Surrogate-model predictions

Formula, Theory, Remark, Work of separation [J/m²]
Im-3m Nb(100) on Fd-3m LaRh2(110), estimated r²SCAN+rVV10, -, 4.2
P6/mmm SrAg5(10-10) on P4/nmm ThOSe(001), estimated r²SCAN+rVV10, this method failed a lab check: work of separation, 1
hexagonal Zr (10-10)/tetragonal W₅Si₃ (101) stack, estimated r²SCAN+rVV10, -, 4.5
film of Cu₃Au (111) on In₂O₃ (11−20) (corundum type), estimated r²SCAN+rVV10, this method failed a lab check: a work of adhesion's change between two substrates, 1.3